ML estimates for materials that may not exist.

When Ba3Al2O6 [P21] is calculated with ML-PBE0, the predicted energy gap is 5.8 eV. We ran ML-r²SCAN+rVV10 on orthorhombic CdGdCuSe2S [Cmcm] and found that its hole effective mass is 1.0 m_0. We ran ML-r²SCAN on the (11-22) surface plane of hexagonal Mg3Ni intermetallic [P6_3cm] and found that its surface formation energy is 1.0 J/m². We ran ML-r²SCAN+rVV10 with HSE06 band edges on 1L-ZrS2 in contact with Mo(111) (remark: this method failed a lab check) and found that its n-type barrier height is 0.5 eV. We ran ML-r²SCAN on orthorhombic barium indium niobium oxide Ba4InNbO8 [Cmmm] (remark: without LO-TO splitting) and found that its ω_max(Γ) is 763 cm^-1. When EuTa2O6 [P4/mmm] is calculated with ML-HSE06, the predicted energy gap is 0.6 eV. We ran ML-r²SCAN on Ca2CoAl4Ge2 [I4/mmm] and found that its bulk modulus B_0 is 74 GPa. When a Si3Ge(110) [diamond structure (100)]/SrTa4O11(11-20) stack is calculated with ML-r²SCAN+rVV10 with HSE06 band edges, the E_v(Si3Ge) - E_v(SrTa4O11) is 3.8 eV. We ran ML-r²SCAN with HSE06's shift on amorphous Sr78Zr13Ge9 oxide (remark: a learned potential made the glass; this method failed a lab check) and found that its predicted Tauc band gap is 4.3 eV. When an AlInN2(100) [wurtzite (11-20)]/BaO2(001) stack is calculated with ML-r²SCAN+rVV10 with HSE06 band edges, the E_v(AlInN2) - E_v(BaO2) is 1.1 eV. We ran ML-r²SCAN on the (021) surface plane of monoclinic Ba4Sr5Au2 intermetallic [P2/m] and found that its r²SCAN ΔE_ads(N) is -1.4 eV. We ran ML-r²SCAN+rVV10 on triclinic BaSr4Zr4PbO14 [P-1] and found that its formation enthalpy is -3.4 eV per atom. We ran ML-r²SCAN+rVV10 with HSE06 band edges on a HfRu(110)/cubic LaAlO3(110) Schottky contact (remark: this method failed a lab check) and found that its n-type barrier height is 0.6 eV. When the (112) surface plane of tetragonal TiB2N2 [P4/mbm] is calculated with ML-r²SCAN, the electron work function is 3.5 eV. When Cd3Tl on amorphous HfO2 is calculated with ML-r²SCAN (remark: a learned potential made the glass), the work of separation with slabs frozen at the interface geometry is 0.4 J/m². When an amorphous SiO2/HfO2 stack with an oxide layer whose cations are 75% actinium and 25% tungsten is calculated with ML-r²SCAN (remark: a learned potential made the glass; this method failed a lab check; the HfO2 is largely crystalline), the V_th shift is -0.51 V. When Fe on F's site in K5Y2Si4O13F [P21/m] (in the growth that favours it most) is calculated with ML-r²SCAN with HSE06 band edges (remark: further charges may be stable), the defect formation energy at mid-gap is 2.2 eV. We ran ML-r²SCAN with hybrid band edges on amorphous Ge0.9Mg0.1O1.9 on GaN (remark: a learned potential made the glass; this method failed a lab check) and found that its electron injection barrier is 1.0 eV. We ran ML-HSE06 on rhombohedral tin protactinium oxide SnPaO4 [R-3m] and found that its predicted energy gap is 1.8 eV. When orthorhombic strontium indium palladium oxide Sr2In2PdO7 [Ima2] is calculated with ML-r²SCANh, the static relative permittivity is 15. We ran ML-r²SCAN with HSE06 band edges on O(As) in monoclinic ZnAs2 (remark: further charges may be stable) and found that its donor level (+/0) above E_v is 0.1 eV. When Vac(Nb) in orthorhombic aluminum niobium oxide AlNbO4 [Pbcn] is calculated with an ML model of the study of a defect (r²SCAN, against HSE06's band edges) (remark: further charges may be stable), the E_form (mid-gap Fermi level, growth conditions favoring the defect) is 6.2 eV. When the (011) surface plane of orthorhombic In2SiF6 [Fmmm] is calculated with ML-r²SCAN+rVV10, the VBM depth below vacuum is 6.0 eV. When Li12DyY3Lu16Ag8O40 [P-1] is calculated with ML-HSE06 (remark: 4f levels left out), the predicted energy gap is 3.9 eV. When amorphous Hf78Cu22 oxide is calculated with ML-r²SCAN (remark: a learned potential made the glass), the static relative permittivity is 19. We ran ML-r²SCAN+rVV10 with HSE06 band edges on a W2C(101)/GeSb2Te4(0001) Schottky contact (remark: this method failed a lab check) and found that its n-type barrier height is 0.1 eV. When Co on S's site in Bi2Se2S [Pnma] (in the growth that favours it most) is calculated with ML-r²SCAN+rVV10 with HSE06 band edges (remark: further charges may be stable), the defect formation energy at mid-gap is 1.4 eV. We ran ML-r²SCAN+U on triclinic hafnium rhenium oxide Hf15ReO32 [P1] and found that its high-frequency dielectric constant is 4.6. When the (110) surface plane of orthorhombic calcium yttrium germanide Ca3Y3Ge4 [Amm2] is calculated with an ML model of the study of adsorption in HSE06+D4 (starting from r²SCAN's structures), the E_ads(S) from HSE06+D4 is -3.4 eV. When the Ti3Sb/Ge(110) interface is calculated with ML-r²SCAN with HSE06 band edges (remark: this method failed a lab check), the n-type barrier height is 0.5 eV. When the Mg2Au/InGaAs2(001) interface is calculated with ML-r²SCAN, the interface energy E_int is 0.4 J/m². We ran ML-r²SCAN on the (041) surface plane of orthorhombic yttrium rhodium phosphide YRh2P [Cmcm] and found that its r2SCAN E_ad(CO) is -2.2 eV.